Estimates, from a fitted model

# ML-estimated bulk modulus [GPa]; ML-estimated volume per atom [Å³]
P4/mcc Te4V | 37.1 28.1
Na2PdF6 | 32.6 12.99
BaIF0.9Cl0.1 | 35.4 29.4
Ba0.94Sm0.06O | 74 21.1
thallium(III) chloride | 12.9 28.7
FeHS2 | 39.6 17.12
As4ClH4NO6 | 25.0 13.14
NdMnAsO0.8Cl0.2 | 72 19.14